Crystal  Space group  Theory  Debye temperature [K]
EuNi5S  P-1, triclinic  ML-r2SCAN meta-GGA  345
Sc3PtAu  Imma, orthorhombic  ML-r2SCAN meta-GGA  253
CaMg4Sn2  P4_2/mnm, tetragonal  ML-r2SCAN meta-GGA  289
CaLiScS3  R3m  ML-r2SCAN meta-GGA  463